Estimates for ideal, clean interfaces

film of NiAl(110) on MoB$_{2}$(10$\bar{1}$1); ML-estimated r2SCAN+rVV10; work of separation: 4 J/m²
film of SrRuO$_{3}$(100) on Nb(110); ML-estimated r2SCAN+rVV10; work of separation: 3.5 J/m²
film of BiAlO$_{3}$(11$\bar{2}$0) on CaF$_{2}$(110); ML-estimated r2SCAN+rVV10; work of separation: 1.2 J/m²
Ni(001) bonded to TiSi$_{2}$(010) (C54 type); ML-estimated r2SCAN+rVV10 (remark: this method has passed no lab check, and failed one on pairs that react); work of separation: 4.9 J/m²
Pm-3n Mo3Ga(111) on P-3m1 La2O3(0001); ML-estimated r2SCAN+rVV10 (remark: this method failed a lab check: work of separation); work of separation: 2.5 J/m²
Fm-3m ThN(100) on F-43m GaAs(100); ML-estimated r2SCAN+rVV10 (remark: this method failed a lab check: work of separation); work of separation: 1.8 J/m²
I4/mmm MoSi2(001) on P63/mmc MoTe2(0001); ML-estimated r2SCAN+rVV10 (remark: this method failed a lab check: work of separation); work of separation: 0.6 J/m²
Fe(110) bonded to ZrO$_{2}$(001) (tetragonal zirconia type); ML-estimated r2SCAN+rVV10 (remark: this method failed a lab check: a work of adhesion's change between two substrates); work of separation: 1.8 J/m²
I-42m Cu2WS4(001) on P4/nmm TmOI(001); ML-estimated r2SCAN+rVV10; work of separation: 0.2 J/m²
film of HfN(100) on LaBO$_{3}$(101); ML-estimated r2SCAN+rVV10 (remark: this method failed a lab check: work of separation); work of separation: 1.2 J/m²
V(110) on SrO(001) (rock salt structure); ML-estimated r2SCAN+rVV10 (remark: this method failed a lab check: a work of adhesion's change between two substrates); work of separation: 1.3 J/m²
film of Bi(0001) on K$_{2}$Se(111); ML-estimated r2SCAN+rVV10 (remark: this method failed a lab check: work of separation); work of separation: 0.2 J/m²
Pb(111) on V2C(111) (ζ-Fe2N structure); ML-estimated r2SCAN+rVV10 (remark: this method has passed no lab check, and failed one on pairs that react); work of separation: 2.1 J/m²
Pm-3m Ti3InN(100) on Fm-3m TaC(100); ML-estimated r2SCAN+rVV10; work of separation: 3 J/m²
film of LaRh(111) on monoclinic ZrO$_{2}$(11$\bar{1}$); ML-estimated r2SCAN+rVV10 (remark: this method failed a lab check: work of separation); work of separation: 1.3 J/m²
I41/amd TbPO4(100) on P21/c CaTiSiO5(100); ML-estimated r2SCAN+rVV10; work of separation: 0.9 J/m²